The following values are all machine-learning estimates of the named functional's results, rather than calculations or measurements. Some random noise has been added.

Going by ML-predicted r2SCAN+rVV10, the impurity-modified work of separation for a layer of osmium(0001) on a substrate of ε-TaN-structured tantalum nitride (10-11) with 12.6 atoms of nitrogen per square nanometre sandwiched between them (remark: this method has passed no lab check, and failed one on pairs that react) should be 2.1 J/m2.
The ML-predicted hybrid DFT (HSE06) result for the binding energy of the complex for neutral defects (positive means attraction) of a vacancy–tin defect pair (Va_{Zn}–Sn_{Zn}) in cubic ZnTe is 2.5 eV.
The ML-predicted hybrid DFT (HSE06) prediction for the binding energy Eb (neutral defects, energy released on pairing) of Nb on Ge's site next to interstitial B in diamond-cubic Ge (Fd-3m) is 1.8 eV.
The predicted segregation energy for the carbon-on-Si substitution at the interface between YRh2 and silicon(100) (remark: an idealized interface), using ML-predicted DFT (r2SCAN), is -0.4 eV.
Modelling the Mg_Si–Ag_i center in 4H-silicon carbide with ML-predicted hybrid DFT (HSE06), one finds that the E_b (> 0 is attractive) for neutral pair from neutral constituents is 4.6 eV.
In the ML-predicted DFT (r2SCAN) description of one tungsten atom in an interstitial position at the dititanium nitride/SiGe(100) interface (remark: an idealized interface), the energy of segregation (dopant at the optimal interface site minus dopant in the semiconductor) is -3.1 eV.
The relaxed interfacial work of separation obtained with ML-predicted DFT (r2SCAN) for the interface between nickel(001) and baddeleyite-structured hafnium oxide (-111) containing chlorine at 0.86 monolayer coverage (remark: not checked against measurements) is 0.6 J/m2.
If you need the relaxed separation energy per unit area for titanium nitride (001)/palladium silicide (11-21) with 8.5e14 zirconium atoms per square centimetre between film and substrate (remark: this method has passed no lab check, and failed one on pairs that react), ML-predicted r2SCAN+rVV10 gives 3.40 J/m2.
Result for the titanium nitride (001)/B-terminated ditantalum boride (001) boundary decorated with a sheet density of 2.2e14 sulfur atoms per cm² (remark: not checked against measurements), ML-predicted DFT (r2SCAN) level, separation energy per unit area (after relaxation, impurity kept on the side that minimizes the energy): about 0.54 J/m2.
Entry for molybdenum on a lattice site complexed with phosphorus on a lattice site (MoSi–PSi) in silicon-I: ML-predicted hybrid DFT (HSE06) binding energy (positive means attraction) for neutral defects = 1.7 eV.
The entry for Co on Si's site next to interstitial Ta in Si2N2O (Cmc21) records the ML-predicted hybrid DFT (HSE06) binding energy (positive if they attract) (between neutral defects) as about 7.3 eV.
We consider one niobium atom in an interstitial position at the AuZn/germanium(100) interface (remark: an idealized interface), for which the ML-predicted DFT (r2SCAN) segregation energy (negative when the best interface site is more stable than a site inside the semiconductor) is -2.0 eV.
The binding energy Eb for neutral pair from neutral constituents (positive means attraction) for Fe on Si's site next to interstitial Co in diamond cubic Si (Fd-3m), according to ML-predicted hybrid DFT (HSE06), is 1.29 eV.
With the ML-predicted DFT (r2SCAN) functional, the dopant segregation energy for an extra iron atom between lattice sites at an interface site in the magnesium (hcp)/germanium(100) stack (remark: an idealized interface) works out to -1.7 eV.
Here the binding energy (positive if they attract) (between neutral defects) for S on As's site next to interstitial Ti in cubic BAs (F-43m) is given by ML-predicted hybrid DFT (HSE06) as 0.72 eV.
The interstitial binding energy (relative to the existing neutral cluster and a distant neutral interstitial, positive if bound) that ML-predicted hybrid DFT (HSE06) assigns to the N2V complex in Si with sodium at an interstitial site attached is about 3.5 eV.
Density functional theory with ML-predicted DFT (r2SCAN) puts the dopant segregation energy for tellurium at a site normally held by Si sitting between the tungsten disilicide (MoSi2 type) film and the silicon(100) surface (remark: an idealized interface) at -1.92 eV.
